Machine-learning estimates, not calculations

At the surrogate r2SCAN+rVV10 level, MgTe(11-20) [P63mc] covered by Sr2Ge(001) [Pnma] shows a work of separation of 0.75 J/m².

At the surrogate r2SCAN+rVV10 level, ScTaO4(010) [P2/c] covered by Ni(110) [Fm-3m] (remark: this method failed a lab check: work of separation) shows a work of separation of 1.45 J/m².

At the surrogate r2SCAN+rVV10 level, Rb2TeCl6(100) [Fm-3m] covered by LaNi2(100) [Fd-3m] (remark: this method failed a lab check: work of separation) shows a work of separation of 2.55 J/m².

At the surrogate r2SCAN+rVV10 level, BP(111)B [F-43m] covered by Ni5Ge3(110) [C2] (remark: this method failed a lab check: work of separation) shows a work of separation of 3.07 J/m².

According to surrogate r2SCAN+rVV10, Ni3Ge(100) [Pm-3m] covered by Ag(111) [Fm-3m] has a work of separation of 3.34 J/m².

According to surrogate r2SCAN+rVV10, La(111) on NbO(110) (niobium monoxide structure) (remark: this method has passed no lab check, and failed one on pairs that react) has a work of separation of 3 J/m².

According to surrogate r2SCAN+rVV10, Imma BaAg2(011) on Fm-3m Pt(111) has a work of separation of 2.56 J/m².

According to surrogate r2SCAN+rVV10, PbS(100) [Fm-3m] covered by TbMg(110) [Pm-3m] (remark: this method failed a lab check: work of separation) has a work of separation of 1.96 J/m².